Estimated by a model fitted to DFT

Q: What does ML-estimated r2SCAN+rVV10 give for Fd-3m YNi2(111) on Fd-3m LaPt2(111)?
A: The ideal work of separation is 3.24 J m⁻².

Task: estimate the ML-estimated r2SCAN+rVV10 result for the Hf (10-10)/Zr2InN (10-10) interface.
Answer: ideal work of separation 2.98 J m⁻²

Task: estimate the ML-estimated r2SCAN+rVV10 result for the V6C5 (0001)/WSe2 (0001) interface (remark: this method failed a lab check: work of separation).
Answer: ideal work of separation 0.35 J m⁻²

Task: estimate the ML-estimated r2SCAN+rVV10 result for the Ni (110)/Si (111) interface (remark: this method failed a lab check: work of separation).
Answer: ideal work of separation 4.41 J m⁻²

Q: What does ML-estimated r2SCAN+rVV10 give for the Mo2N (001)/NiB (111) interface?
A: The ideal work of separation is 3.23 J m⁻².

Q: What does ML-estimated r2SCAN+rVV10 give for the ZrAl3 (001)/Ac (100) interface?
A: The ideal work of separation is 2.33 J m⁻².

Task: estimate the ML-estimated r2SCAN+rVV10 result for the Cu3Ge (001)/Cs (110) interface.
Answer: ideal work of separation 1.01 J m⁻²

Q: What does ML-estimated r2SCAN+rVV10 give for the NiTe2 (0001)/Ta3B2 (110) interface?
A: The ideal work of separation is 2.58 J m⁻².

Q: What does ML-estimated r2SCAN+rVV10 give for Pm-3m VTc(110) on Cmcm ScGe(010)?
A: The ideal work of separation is 3.07 J m⁻².

Q: What does ML-estimated r2SCAN+rVV10 give for the ScAuSn (100)/hexagonal BN (0001) interface?
A: The ideal work of separation is 0.35 J m⁻².

Task: estimate the ML-estimated r2SCAN+rVV10 result for the Ca3WO6 (010)/NaCl (100) interface.
Answer: ideal work of separation 0.71 J m⁻²

Task: estimate the ML-estimated r2SCAN+rVV10 result for the RuAl (110)/HfSiO4 (101) (zircon structure) interface (remark: this method failed a lab check: a work of adhesion's change between two substrates).
Answer: ideal work of separation 1.36 J m⁻²

Task: estimate the ML-estimated r2SCAN+rVV10 result for Pm-3m ScPd3(100) on P4/nmm Ba2OTe(001) (remark: this method failed a lab check: work of separation).
Answer: ideal work of separation 1.08 J m⁻²

Task: estimate the ML-estimated r2SCAN+rVV10 result for the NdHg (100)/Ir (111) interface.
Answer: ideal work of separation 3.94 J m⁻²

Task: estimate the ML-estimated r2SCAN+rVV10 result for the Ti3AlC (100)/Tb (10-10) interface.
Answer: ideal work of separation 2.6 J m⁻²

Q: What does ML-estimated r2SCAN+rVV10 give for the Zr2Ni (110)/Al4CO4 (110) interface (remark: this method failed a lab check: work of separation)?
A: The ideal work of separation is 2.26 J m⁻².

Task: estimate the ML-estimated r2SCAN+rVV10 result for F-43m ZnS(110) on Cmc21 SrBi2Ta2O9(100).
Answer: ideal work of separation 0.64 J m⁻²

Task: estimate the ML-estimated r2SCAN+rVV10 result for the CuAu (101)/Ti-ended Ti2AlC (0001) (211 MAX structure) interface (remark: this method has passed no lab check, and failed one on pairs that react).
Answer: ideal work of separation 4.03 J m⁻²

Q: What does ML-estimated r2SCAN+rVV10 give for the Ru (0001)/Y-ended YB2 (0001) (aluminium diboride structure) interface (remark: this method has passed no lab check, and failed one on pairs that react)?
A: The ideal work of separation is 3.82 J m⁻².

Q: What does ML-estimated r2SCAN+rVV10 give for Pm-3m PrMg(100) on P-3m1 MgO2H2(0001) (remark: this method failed a lab check: work of separation)?
A: The ideal work of separation is 0.72 J m⁻².

Task: estimate the ML-estimated r2SCAN+rVV10 result for the LiZn (111)/Cu2GeTe3 (101) interface.
Answer: ideal work of separation 1.57 J m⁻²

Q: What does ML-estimated r2SCAN+rVV10 give for the La2Hf2O7 (110)/Na2PtO2 (001) interface?
A: The ideal work of separation is 0.75 J m⁻².

Q: What does ML-estimated r2SCAN+rVV10 give for I4/m Zr5Te4(110) on Fddd TiSi2(111)?
A: The ideal work of separation is 1.13 J m⁻².

Q: What does ML-estimated r2SCAN+rVV10 give for the hexagonal C (0001)/TmIn3 (111) interface?
A: The ideal work of separation is 0.46 J m⁻².